Surrogate-model predictions

| compound | symmetry | case | functional | result |
|---|---|---|---|---|
| InGaZnO4 | P2/m | Mn on Ga's site next to interstitial Li, an ordered alloy | ML-DFT-HSE06 | E$_{bind}$ (Fermi level in the middle of the gap, positive means attraction) 0.09 eV |
| ferroelectric orthorhombic hafnium(IV) oxide | - | Co-F pair (Co$_\text{i}$–F$_\text{i}$) | ML-estimated DFT-HSE06 | E$_{bind}$ ((Co$_\text{i}$–F$_\text{i}$)$^{-4}$ formed from Co$_\text{i}^{-3}$ + F$_\text{i}^{-1}$, positive means attraction) 0.21 eV |
| cadmium(II) telluride | - | P-Sb pair (P$_\text{Cd}$–Sb$_\text{Cd}$) | surrogate DFT-HSE06 | E$_{bind}$ ((P$_\text{Cd}$–Sb$_\text{Cd}$)$^{+2}$ formed from P$_\text{Cd}^{+1}$ + Sb$_\text{Cd}^{+1}$, positive means attraction) -0.04 eV |
| aluminium nitride | - | As-Be pair (As$_\text{Al}$–Be$_\text{Al}$) | ML-predicted DFT-HSE06 | E$_{bind}$ ((As$_\text{Al}$–Be$_\text{Al}$)$^{+1}$ formed from As$_\text{Al}^{+2}$ + Be$_\text{Al}^{-1}$, positive means attraction) 1.23 eV |
| zircon-type hafnium(IV) silicate | - | Nb-C pair (Nb$_\text{Hf}$–C$_\text{i}$) | estimated DFT-HSE06 | E$_{bind}$ ((Nb$_\text{Hf}$–C$_\text{i}$)$^{+2}$ formed from Nb$_\text{Hf}^{+1}$ + C$_\text{i}^{+1}$, positive means attraction) 0.2 eV |
| gallium mononitride | - | vacancy-Ga pair (V$_\text{N}$–Ga$_\text{i}$) | ML-DFT-HSE06 | E$_{bind}$ ((V$_\text{N}$–Ga$_\text{i}$)$^{0}$ formed from V$_\text{N}^{-1}$ + Ga$_\text{i}^{+1}$, positive means attraction) 3.38 eV |
| 4H-carborundum | - | Ga-Pd pair (Ga$_\text{Si}$–Pd$_\text{Si}$) | ML-DFT-HSE06 | E$_{bind}$ ((Ga$_\text{Si}$–Pd$_\text{Si}$)$^{0}$ formed from Ga$_\text{Si}^{-1}$ + Pd$_\text{Si}^{+1}$, positive means attraction) 0.48 eV |
| α-quartz silicon(IV) oxide | - | Te-K pair (Te$_\text{O}$–K$_\text{i}$) | surrogate DFT-HSE06 | E$_{bind}$ ((Te$_\text{O}$–K$_\text{i}$)$^{+1}$ formed from Te$_\text{O}^{0}$ + K$_\text{i}^{+1}$, positive means attraction) 0.36 eV |
| h-boron nitride | P6$_{3}$/mmc, hexagonal | Sr-H pair (Sr$_\text{B}$–H$_\text{i}$) | estimated DFT-HSE06 | E$_{bind}$ ((Sr$_\text{B}$–H$_\text{i}$)$^{0}$ formed from Sr$_\text{B}^{-1}$ + H$_\text{i}^{+1}$, positive means attraction) 3.75 eV |
| zinc monoxide | - | F-Sc pair (F$_\text{O}$–Sc$_\text{Zn}$) | ML-DFT-HSE06 | E$_{bind}$ (neutral defects, positive means attraction) -0.66 eV |
| β-Ga2O3 | C2/m | I on O's site next to interstitial Cr | ML-DFT-HSE06 | E$_{bind}$ ((I$_\text{O}$–Cr$_\text{i}$)$^{+2}$ formed from I$_\text{O}^{+1}$ + Cr$_\text{i}^{+1}$, positive means attraction) -0.35 eV |
| 2H-tungsten(IV) sulfide | P6$_{3}$/mmc, hexagonal | Mo-Re pair (Mo$_\text{W}$–Re$_\text{W}$) | estimated DFT-HSE06 | E$_{bind}$ ((Mo$_\text{W}$–Re$_\text{W}$)$^{+1}$ formed from Mo$_\text{W}^{0}$ + Re$_\text{W}^{+1}$, positive means attraction) -0.18 eV |
| CuAu-I ordered InGaAs2 | P-4m2 | B on Ga's site next to Te on As's site, an ordered alloy | ML-predicted DFT-HSE06 | E$_{bind}$ (Fermi level at the valence band maximum, positive means attraction) 0 eV |
| zinc-blende GaP | F-43m | C on Ga's site next to a vacancy of Ga | ML-predicted DFT-HSE06 | E$_{bind}$ ((C$_\text{Ga}$–V$_\text{Ga}$)$^{0}$ formed from C$_\text{Ga}^{+1}$ + V$_\text{Ga}^{-1}$, positive means attraction) 1.07 eV |
| 2H-moly disulfide | P6$_{3}$/mmc, hexagonal | Hf-C pair (Hf$_\text{Mo}$–C$_\text{i}$) | ML-predicted DFT-HSE06 | E$_{bind}$ ((Hf$_\text{Mo}$–C$_\text{i}$)$^{-1}$ formed from Hf$_\text{Mo}^{-2}$ + C$_\text{i}^{+1}$, positive means attraction) 1.44 eV |
| elemental silicon | - | Br-Se pair (Br$_\text{Si}$–Se$_\text{Si}$) | ML-estimated DFT-HSE06 | E$_{bind}$ ((Br$_\text{Si}$–Se$_\text{Si}$)$^{+3}$ formed from Br$_\text{Si}^{+2}$ + Se$_\text{Si}^{+1}$, positive means attraction) 1.39 eV |
| Si2N2O | Cmc21 | Ga on Si's site next to N on O's site | ML-estimated DFT-HSE06 | E$_{bind}$ ((Ga$_\text{Si}$–N$_\text{O}$)$^{+1}$ formed from Ga$_\text{Si}^{0}$ + N$_\text{O}^{+1}$, positive means attraction) 1.25 eV |
| α-aluminum(III) oxide | R$\bar{3}$c, rhombohedral | C-Cr pair (C$_\text{O}$–Cr$_\text{i}$) | ML-estimated DFT-HSE06 | E$_{bind}$ (Fermi level at the conduction band minimum, positive means attraction) 0.48 eV |
| c-diindium trioxide | - | F-O pair (F$_\text{i}$–O$_\text{i}$) | surrogate DFT-HSE06 | E$_{bind}$ (neutral defects, positive means attraction) 0.77 eV |
| rutile TiO2 | P42/mnm | As on Ti's site next to Hf on Ti's site | ML-estimated DFT-HSE06 | E$_{bind}$ ((As$_\text{Ti}$–Hf$_\text{Ti}$)$^{-1}$ formed from As$_\text{Ti}^{-1}$ + Hf$_\text{Ti}^{0}$, positive means attraction) 0.05 eV |
| monoclinic ZrO2 | P21/c | Ba on Zr's site next to Sr on Zr's site | ML-predicted DFT-HSE06 | E$_{bind}$ ((Ba$_\text{Zr}$–Sr$_\text{Zr}$)$^{-2}$ formed from Ba$_\text{Zr}^{0}$ + Sr$_\text{Zr}^{-2}$, positive means attraction) 0.93 eV |
| zinc telluride | - | Al-Cl pair (Al$_\text{Zn}$–Cl$_\text{i}$) | ML-DFT-HSE06 | E$_{bind}$ ((Al$_\text{Zn}$–Cl$_\text{i}$)$^{+2}$ formed from Al$_\text{Zn}^{+1}$ + Cl$_\text{i}^{+1}$, positive means attraction) -0.11 eV |
| ordered Hf$_{0.5}$Zr$_{0.5}$O$_{2}$ | Pc, monoclinic | Li-vacancy pair (Li$_\text{Zr}$–V$_\text{Zr}$), alloy with ordered site occupancy | ML-estimated DFT-HSE06 | E$_{bind}$ ((Li$_\text{Zr}$–V$_\text{Zr}$)$^{-2}$ formed from Li$_\text{Zr}^{-1}$ + V$_\text{Zr}^{-1}$, positive means attraction) 1.37 eV |
| zinc-blende Si$_{0.5}$Ge$_{0.5}$ | - | Cr-F pair (Cr$_\text{i}$–F$_\text{i}$), alloy with ordered site occupancy | ML-DFT-HSE06 | E$_{bind}$ (Fermi level at the conduction band minimum, positive means attraction) 0.46 eV |